README: all listed values are machine-learned estimates of what the stated method would give and should not be cited as calculations or measurements. Some random noise has been added.

In this work, the defect-pair binding energy for Ge (Fd-3m) containing Cl on the Ge sublattice and Cr substituting for Ge as nearest neighbours (remark: all defects neutral) at the ML-predicted HSE06 level is about 1.8 eV.
The ML-predicted HSE06 result for the binding energy (energy released when two neutral defects form a neutral pair) of Y on the Si sublattice immediately neighbouring a single Fe interstitial in SiGe (F-43m) is 1.38 eV.
Q: What is the ML-predicted HSE06 pair binding strength (energy by which the neutral pair lies below its separate neutral constituents) for an interstitial N atom and an extra Cr atom between lattice sites in adjacent positions in the silicon lattice? A: 1.8 eV.
Note that the ML-predicted HSE06 sequential binding energy (energy with which the preformed neutral cluster holds one further neutral interstitial) for a monovacancy with four Mg substituted in its first shell in silicon after capturing the Hf interstitial is 2.1 eV.
The total binding energy (energy released on assembling the neutral cluster from isolated neutral defects) that ML-predicted HSE06 assigns to a monovacancy with three As and one Sn substituted in its first shell in silicon is about 5.75 eV.
For the defect in Si (Fd-3m) made by adding Nb at an interstitial site to the N4V cluster (remark: all defects neutral), we find the ML-predicted HSE06 stepwise interstitial binding energy to be about -0.2 eV.
For reference, the ML-predicted HSE06 interstitial binding energy (relative to the existing neutral cluster and a distant neutral interstitial, positive if bound) for the complex formed when one Ti atom in an interstitial position joins the S4V cluster in germanium is about 2.4 eV.
We report the ML-predicted HSE06 pairwise binding energy for a defect pair in germanium with Co at an interstitial site next to one B atom in place of a host Ge atom (remark: all defects neutral) as 1.1 eV.
For Ge containing a substitutional F atom and Zr on a host lattice site as nearest neighbours, the neutral-state binding energy expected from ML-predicted HSE06 is 2.60 eV.
Evaluating the pair binding energy (neutral charge states, negative if unbound) for an interstitial Nb atom and Li on the Ge sublattice side by side in germanium with ML-predicted HSE06 gives 2.1 eV.
Result for a pair of adjacent defects in Ge comprising one Co atom in an interstitial position and one B atom in an interstitial position, ML-predicted HSE06 level, complex binding energy (sum of the two neutral formation energies minus that of the neutral pair): 1.99 eV.
When a single B atom replacing Ge with a single Ni interstitial as its nearest neighbour in Ge is treated with ML-predicted HSE06, the pair binding energy (energy of the isolated neutral defects minus that of the neutral pair) is 1.23 eV.
For reference, the ML-predicted HSE06 defect-pair binding energy for a defect pair in Si with one Na atom in place of a host Si atom next to interstitial Sc (remark: all defects neutral) is 3.0 eV.
